Estimates for ideal, clean interfaces

ML-estimated r²SCAN+rVV10 predicts that P6/mmm YCo5(0001) on Immm CsO(010) (remark: this method failed a lab check: work of separation) has a work of separation of 1.78 J/m².
ML-estimated r²SCAN+rVV10 predicts that ZrN(100) [Fm-3m] on top of TmIn3(111) [Pm-3m] has a work of separation of 1.62 J/m².
ML-estimated r²SCAN+rVV10 gives ThIr5(10-10) [P6/mmm] on top of ScB12(110) [Fm-3m] a work of separation of 4.25 J/m².
ML-estimated r²SCAN+rVV10 predicts that HoHg(100) [Pm-3m] on top of Er2O2Se(01-11) [P-3m1] (remark: this method failed a lab check: work of separation) has a work of separation of 1.98 J/m².
ML-estimated r²SCAN+rVV10 predicts that R32 Ni3S2(10-11) on C2/m As2Te3(100) (remark: this method failed a lab check: work of separation) has a work of separation of 0.5 J/m².
ML-estimated r²SCAN+rVV10 predicts that RuIn3(101) [P4_2/mnm] on top of Ca4Bi2O(001) [I4/mmm] has a work of separation of 0.97 J/m².
ML-estimated r²SCAN+rVV10 gives LaBi(100) [Fm-3m] on top of NiSi2(111) [Fm-3m] a work of separation of 1.36 J/m².
ML-estimated r²SCAN+rVV10 predicts that Im-3m Mo(111) on Pnma NiGe(101) has a work of separation of 3.85 J/m².
ML-estimated r²SCAN+rVV10 predicts that ErMg(100) [Pm-3m] on top of LaGaO3(001) [Pnma] (remark: this method failed a lab check: work of separation) has a work of separation of 2.62 J/m².
ML-estimated r²SCAN+rVV10 predicts that Cu(111) [Fm-3m] on top of BaTiO3(110) [P4mm] (remark: this method failed a lab check: work of separation) has a work of separation of 1.02 J/m².
ML-estimated r²SCAN+rVV10 predicts that YMg(110) [Pm-3m] on top of RbYS2(10-11) [R-3m] (remark: this method failed a lab check: work of separation) has a work of separation of 0.65 J/m².
ML-estimated r²SCAN+rVV10 predicts that Mo2C(111) [Pbcn] on top of LaSF(001) [P4/nmm] (remark: this method failed a lab check: work of separation) has a work of separation of 1.66 J/m².
ML-estimated r²SCAN+rVV10 gives Ge3N4(10-10) [P31c] on top of LaOCl(001) [P4/nmm] a work of separation of 0.33 J/m².
ML-estimated r²SCAN+rVV10 predicts that PtTe2(0001) [P-3m1] on top of Ba2OTe(001) [P4/nmm] (remark: this method failed a lab check: work of separation) has a work of separation of 0.41 J/m².
ML-estimated r²SCAN+rVV10 predicts that NbRh3(111) [Pm-3m] on top of NbSi2(0001) [P6_222] has a work of separation of 5.13 J/m².
ML-estimated r²SCAN+rVV10 gives Pm-3m HoRh(110) on Ibam SiS2(100) (remark: this method failed a lab check: work of separation) a work of separation of 1.23 J/m².
ML-estimated r²SCAN+rVV10 gives P63/mmc Sm(0001) on P42/nmc ZrO2(001) (remark: this method failed a lab check: work of separation) a work of separation of 1.92 J/m².
ML-estimated r²SCAN+rVV10 predicts that P63/mmc Ti(0001) on P63/mmc WB2(0001) has a work of separation of 7.68 J/m².
ML-estimated r²SCAN+rVV10 gives Ru5Si3(010) [Pbam] on top of Mo(110) [Im-3m] a work of separation of 4.94 J/m².
ML-estimated r²SCAN+rVV10 gives Ni2Si(100) [Pnma] on top of Y3Ge5(010) [Fdd2] a work of separation of 2.83 J/m².
ML-estimated r²SCAN+rVV10 gives InSe(0001) [P-6m2] on top of MgO(100) [Fm-3m] a work of separation of 0.29 J/m².
ML-estimated r²SCAN+rVV10 predicts that Zn(0001) deposited on TiAl-terminated antiperovskite-structured Ti3AlC(111) (remark: this method has passed no lab check, and failed one on pairs that react) has a work of separation of 2.73 J/m².
ML-estimated r²SCAN+rVV10 predicts that Nb(110) [Im-3m] on top of TmTl(111) [Pm-3m] has a work of separation of 2.64 J/m².
ML-estimated r²SCAN+rVV10 gives P-3m1 Sc2C(01-11) on P63/mmc Sm(0001) a work of separation of 2.14 J/m².